Q: What does ML-r²SCAN+rVV10 give for P4/mmm CoPt(100) on P42/mnm SnO2(100), fit 2 (remark: this method failed a lab check)?
A: The work of separation is 1.91 J m-2.

Q: What does ML-r²SCAN+rVV10 give for a-Al$_{22.8}$Hf$_{17.9}$O$_{37.3}$N$_{21.9}$ (remark: a learned potential made the glass)?
A: The material density is 6.63 g/cm³.

Q: What does ML-r2SCAN meta-GGA give for ZrTiMn (Imma)?
A: The unscreened plasma frequency is 2.64 eV.

Task: estimate the ML-GGA-PBEsol result for the (11$\bar{2}$0) face of Rb$_{6}$Ba$_{2}$Pd (P$\bar{3}$m1, #164).
Answer: workfunction 2.20 eV

Q: What does ML-r²SCAN+rVV10 give for PbF$_{2}$(111) [Fm$\bar{3}$m] on an YPO$_{4}$(100) [I4$_{1}$/amd] substrate (remark: this method failed a lab check)?
A: The work of separation is 1.04 J m-2.

Q: What does ML-r2SCAN meta-GGA give for amorphous SiO2/HfO2 with an oxide layer of B (remark: a learned potential made the glass; this method failed a lab check; the HfO2 is largely crystalline)?
A: The shift in threshold voltage is -0.140 V.

Q: What does ML-r2SCAN meta-GGA give for a neutral Zr vacancy in Zr$_{3}$PdO (Cmcm, #63) (Zr-rich)?
A: The E$_{form}$ is 2.43 eV.

Q: What does ML-r²SCAN+U give for BaNiPb4F12 (P-1)?
A: The average electron effective mass is 5.1 m₀.

Q: What does ML-r2SCAN meta-GGA give for Ti$_{3}$WAl$_{2}$ (P4/mmm, #123)?
A: The intrinsic resistivity at 300 K is 40.9 uOhm cm.

Task: estimate the ML model of a dielectric-dependent hybrid with spin–orbit coupling result for a PbZr$_{0.75}$Hf$_{0.25}$O$_{3}$/YLuO$_{3}$ heterostructure, coherently strained to (001)-oriented LaYO$_{3}$ (remark: this method failed a lab check).
Answer: valence band lineup (PbZr$_{0.75}$Hf$_{0.25}$O$_{3}$ measured from YLuO$_{3}$) 0.22 eV

Q: What does ML-r²SCAN+rVV10 give for the (221) surface of Cs4Pb3Ge (P-43n)?
A: The surface formation energy is 0.28 J m-2.

Task: estimate the ML-r²SCAN+rVV10 result for amorphous hafnium tantalum silicon oxide (Hf$_{0.68}$Ta$_{0.23}$Si$_{0.09}$O$_{2.115}$) (remark: a learned potential made the glass).
Answer: Young's modulus E 127 GPa

Task: estimate the ML-r²SCAN with hybrid band edges result for the interface between Hf$_{0.7}$Al$_{0.3}$O$_{1.13}$N$_{0.48}$ and GaN (remark: a learned potential made the glass; this method failed a lab check).
Answer: conduction band lineup (Hf$_{0.7}$Al$_{0.3}$O$_{1.13}$N$_{0.48}$ measured from GaN) 1.31 eV

Task: estimate the ML-GGA-PBEsol result for CrCo$_{6}$Ge$_{2}$Si$_{4}$ (P4/nmm, #129).
Answer: bulk modulus B$_{0}$ 223 GPa

Task: estimate the ML-r²SCAN+rVV10 result for ordered Na$_{0.5}$K$_{0.5}$I (P4/nmm, #129).
Answer: ΔE$_{f}$ -1.56 eV atom⁻¹

Task: estimate the ML-r²SCAN with HSE06 band edges result for P on the Si site in SrSi$_{7}$P$_{10}$ (P1, #1) (in the growth that favours it most) (remark: further charges may be stable).
Answer: midgap formation energy 0.50 eV

Q: What does ML-r²SCAN+rVV10 with HSE06 band edges give for P63/mmc GaS(0001) on Cmc21 HfGeTe4(010)?
A: The valence band lineup (GaS measured from HfGeTe$_{4}$) is -1.35 eV.

Task: estimate the ML-r2SCAN meta-GGA result for Ti$_{6}$TeIrO$_{2}$ (P2$_{1}$/c, #14).
Answer: bulk modulus B$_{0}$ 161 GPa

Q: What does ML-r²SCAN+rVV10 give for a-Si$_{19.9}$Al$_{14.2}$B$_{4.2}$O$_{50.6}$N$_{11.1}$ (remark: a learned potential made the glass)?
A: The Young's modulus E is 108 GPa.

Q: What does ML-HSE06 hybrid DFT give for the (111) surface of Ba2B2O5 (P21/c) (from the bulk band edges)?
A: The ionization potential (IP) is 5.74 eV.

Task: estimate the ML-r2SCAN meta-GGA result for Cu-B-Ni amorphous alloy (25 at.% B and 24 at.% Ni, balance Cu) (remark: a learned potential made the glass; the modulus is about 15% above a fully relaxed glass's).
Answer: Young's modulus E 120 GPa

Task: estimate the ML-r²SCAN+rVV10 with HSE06 band edges result for the CsGeI$_{3}$(11$\bar{2}$0) [R3m]/Bi$_{2}$O$_{2}$Se(103) [I4/mmm] interface.
Answer: valence band lineup (CsGeI$_{3}$ measured from Bi$_{2}$O$_{2}$Se) 0.54 eV

Task: estimate the ML-r²SCAN+rVV10 result for Cs$_{2}$AgTaSe$_{4}$ (Fddd, #70).
Answer: bulk modulus B$_{0}$ 17.0 GPa

Task: estimate the ML-r²SCAN+rVV10 with HSE06 band edges result for the InNbO$_{4}$(110) [P2/c]/PbTe(110) [Fm$\bar{3}$m] interface.
Answer: valence band lineup (InNbO$_{4}$ measured from PbTe) -3.28 eV